{"formula": "TlPd/a-ZrO2", "xc": "ML-r²SCAN", "remark": "a learned potential made the glass; this method failed a lab check", "EWF [eV]": 4.12}
{"formula": "crystalline TaZrN2 on amorphous Al2O3 with 7 O/nm² between them", "xc": "ML-r²SCAN", "remark": "a learned potential made the glass; this method failed a lab check", "EWF [eV]": 4.85}